Properties predicted by machine learning for known or invented materials.

Task: estimate the ML-r²SCAN result for the (0001) facet of calcium nickel oxide (CaNiO₂) in R3̄m.
Answer: E_surf 1.52 J m⁻²

Q: What does ML-r²SCAN give for the (201̄) facet of Ga₇Ge₈Mo₈O₄₈Si in C2?
A: The E_surf is 1.10 J m⁻².

Q: What does ML-r²SCAN give for the (101̄4) facet of calcium barium aluminum germanide (Ca₂BaAl₂Ge₂) in R3̄m?
A: The E_surf is 0.65 J m⁻².

Task: estimate the ML-r²SCAN result for the (100) surface of Ba2ThPuO6 in I4/m.
Answer: E_surf 0.93 J m⁻²

Task: estimate the ML-r²SCAN result for the (101̄1) facet of Ba-Mg-Ag compound Ba₃Mg₂Ag₇ in R3̄m.
Answer: E_surf 0.58 J m⁻²

Q: What does ML-r²SCAN give for the (001) facet of titanium niobium tin carbide (Ti₇Nb₈SnC₁₆) in P1̄?
A: The E_surf is 1.37 J m⁻².

Q: What does ML-r²SCAN give for the (001) facet of Ba-La-Pd-In compound BaLaPd₂In₄ in Amm2?
A: The E_surf is 0.75 J m⁻².

Q: What does ML-r²SCAN give for the (0001) facet of Sr-Cu compound SrCu₂ in P6/mmm?
A: The E_surf is 0.99 J m⁻².